Estimates, from a fitted model

Table. ML-estimated refractive index.
Mg4Zn3Se7 | 2.24
Ba3GdRhO6 | 2.18
Zn(NH3)2I2 | 1.78
SbV3O9 | 2.16
Zn0.27Ni0.73O | 2.24
InAs0.52Sb0.48 | 3.76
Na3Ca2CoClO6 | 1.66
Sr0.175Cd0.2457Ni0.0273Pb0.552F2 | 1.67
FeBi2Te2Cl3O7 | 2.22
NdHo2CoO6 | 2.19
SrSe7H2Cl2 | 2.40
Rb2MnTe2H12O14 | 1.61
ReH4PS4 | 2.14
RbK2B6ClO10 | 1.54
Al2Co3Ge3O12 | 1.92
FeMoO3 [P21/m, No. 11] | 2.59
ScWN3 | 2.96
Yb3Pr5O12 | 2.02
K9Al3Si12O32F2 | 1.51
NaH2AsO4 | 1.54
Mg2CuAs2O8 | 1.76
CaAl2Si1.2Ge0.8O8 | 1.61
Ba0.0052Sr0.1697Cd0.273Pb0.552F2 | 1.68
SrTi(GeS3)3 | 2.47
Zn2CCl2O3 | 1.62
Li3SiCl3O14 | 1.52
CaMn(SiS3)2 | 2.25
CoLi4(FO)2 | 1.62